N4 Se12 Ti19 [Pm-3m] / ML-r2SCAN / ħω_p: 2.03 eV
La1 Pd2 [Imma] / ML-r2SCAN / ħω_p: 3.20 eV
Al3 Cu8 Fe1 Ge10 [C2/m] / ML-r²SCAN, from the Fermi surface / mean plasma frequency: 3.74 eV
Hf2Sc4Ni3IrRu2 [F-43m] / ML-r2SCAN / ħω_p: 3.76 eV
Ga7 La3 Rh4 [C2/m] / ML-r2SCAN / ħω_p: 3.19 eV
Co1 Nb4 Ni1 [I422] / ML-r²SCAN, from the Fermi surface / mean plasma frequency: 3.09 eV
Sr3Ca2Ag10Sn5 [C2221] / ML-r2SCAN / ħω_p: 2.52 eV
Ni3 Rh1 Y4 [Pmm2] / ML-r2SCAN / ħω_p: 3.68 eV